ML-r2SCAN+rVV10 gives amorphous In88Hf7W5 oxide (remark: a learned potential made the glass) a formation energy of -1.97 eV/atom.

ML-r2SCAN with HSE06 band edges gives the oxygen self-interstitial in Pr2(FPO3)3·F2O in P2_1/c (remark: further charges may be stable; 4f levels left out) a transition level above valence band (0/-1) of 2.92 eV.

ML-r2SCAN+D3 gives Ta2NbS6 in P-6m2 a formation energy of -1.22 eV/atom.

ML-r2SCAN+rVV10 with HSE06 band edges predicts that Ca2V2O7(101) [P-1] covered by BaTe(100) [Fm-3m] has a valence offset (film less substrate) of 3.31 eV.

ML-r2SCAN+rVV10 gives glassy 64.7SiO2–15.6B2O3–19.7GeO2 (mol%) (remark: a learned potential made the glass) a formation energy of -2.64 eV/atom.

ML-r2SCAN with HSE06 band edges predicts that strontium replacing calcium in calcium nitride fluoride in Fd-3m (in the growth that favours it most) (remark: further charges may be stable) has a formation energy with Fermi level in mid gap of 0.28 eV.

ML-r²SCAN predicts that glassy 47.1In2O3–52.9GeO2 (mol%) (remark: a learned potential made the glass) has a static dielectric constant of 13.4.

ML-DD-r2SCANH with spin-orbit coupling gives BaIrAgH6 in F-43m an estimated band gap of 4.54 eV.

ML-r²SCAN gives Mg3Sn4In4 in Immm a plasma frequency of 6.23 eV.

ML-r²SCAN gives ZnNi3 in Pm-3m a plasma frequency of 5.86 eV.

ML-r²SCAN predicts that the (103) face of YNi3 in I4/mmm has a work function of 3.53 eV.

ML-HSE06 predicts that h-ScFeO3 has an electronic permittivity of 4.84.

ML-r2SCAN+rVV10 with HSE06 band edges gives TiO2(101) [P4_2/mnm] covered by SrMg2Bi2(0001) [P-3m1] a valence offset (film less substrate) of 3.43 eV.

ML-r2SCAN+rVV10 gives the ZrSiS/monolayer GaTe junction a unrelaxed work of separation of 0.29 J/m².

ML-r²SCAN predicts that BaTi8Cd7Sb16O48 in P1 (remark: without LO-TO splitting) has a highest zone-center phonon frequency of 805 cm-1.

ML-r²SCAN gives Cu on InAs(001) an interface energy of 1.01 J/m².